{"compound": "MgSr2TeO6", "space_group": "C2/m, no. 12", "method": "ML-hybrid DFT (HSE06)", "estimated energy band gap [eV]": 4.68}
{"compound": "Ti2CoBaO7", "space_group": "P21/c, no. 14", "method": "ML-hybrid DFT (HSE06)", "estimated energy band gap [eV]": 2.62}
{"compound": "Ag2K4I3Cl3F6", "space_group": "P21, no. 4", "method": "ML-hybrid DFT (HSE06)", "estimated energy band gap [eV]": 1.70}
{"compound": "Ag2TeS2", "space_group": "C2", "method": "ML-hybrid DFT (HSE06)", "estimated energy band gap [eV]": 1.16}